These calculated values have been blurred a little, so none is exact.

For P in place of Ge or Si at the interface of Ge on Si(111) (1.95×10¹⁴ per cm²), the approximate r2SCAN solute energy difference (germanium interior minus silicon interior) is 0.39 eV.
For the Ge/Si(111) heterojunction with Sn on an interfacial Ge or Si site (1.95·10¹⁴ at./cm²), the approximate HSE06 solute energy difference (germanium interior minus silicon interior) is about 0.06 eV.
Approximate r2SCAN | S incorporated on Ge or Si sites at the boundary between the Si0.5Ge0.5 layer and the underlying Si(001) (1.69·10¹⁴ at./cm²) (remark: the alloy is an ordered stand-in) | partition energy in Si0.5Ge0.5 relative to Si | 0.00 eV
At the approximate r2SCAN level, the site-energy difference ΔE (In0.5Al0.5P interior − In0.5Ga0.5P interior) for Si replacing Al, Ga or In at the interface of In0.5Al0.5P grown on (001) In0.5Ga0.5P (1.55·10¹⁴ at./cm²) is about 0.26 eV.
The entry for Zn incorporated on Ge or Si sites at the boundary between the Si0.75Ge0.25 layer and the underlying Si(110) (1.19·10¹⁴ at./cm²) (remark: the alloy is an ordered stand-in) records the approximate r2SCAN partition energy in Si0.75Ge0.25 relative to Si as about -0.3 eV.
For the partition energy in Si0.5Ge0.5 relative to Si of Se incorporated on Ge or Si sites at the boundary between the Si0.5Ge0.5 layer and the underlying Si(111) (1.95·10¹⁴ at./cm²) (remark: the alloy is an ordered stand-in), approximate HSE06 yields -0.19 eV.
